compound; functional; remark; electron barrier [eV]
NbIr3/BP(001) metal-semiconductor junction; ML-r2SCAN with HSE06 band edges; this method failed a lab check; 1.23